Values estimated by a neural network for real and hypothetical materials.

compound  functional  electron barrier [eV]
Co(0001)/Si3N4(0001) (β-silicon nitride type)  ML-r2SCAN+rVV10 with HSE06 band edges  3.81
Hf(0001)/Mg-terminated cubic perovskite-type KMgF3(001)  ML-r2SCAN+rVV10 with HSE06 band edges  3.30
Rh(001)/Al2O3(11−20) (corundum type)  ML-r2SCAN+rVV10 with HSE06 band edges  3.75
Al(111)/baryte-type BaSO4(100)  ML-r2SCAN+rVV10 with HSE06 band edges  2.58
Tl(0001) on LiTaO3(11−20) (lithium niobate structure)  ML-r2SCAN+rVV10 with HSE06 band edges  0.88
Au(001)/rock salt-type CaO(001)  ML-r2SCAN+rVV10 with HSE06 band edges  3.43
Ga(010)/fluorite-type PbF2(111)  ML-r2SCAN+rVV10 with HSE06 band edges  2.12
Y(0001)/rock salt-type KBr(001)  ML-r2SCAN+rVV10 with HSE06 band edges  0.86
Mo(110)/molybdite-type MoO3(100)  ML-r2SCAN+rVV10 with HSE06 band edges  0.34
Bi(0001)/rhombohedral trifluoride-type AlF3(11−20)  ML-r2SCAN+rVV10 with HSE06 band edges  1.52
Rh(001)/pseudobrookite-type Ta3N5(011)  ML-r2SCAN+rVV10 with HSE06 band edges  0.52
Sn(100)/wurtzite-type AlN(10−10)  ML-r2SCAN+rVV10 with HSE06 band edges  2.64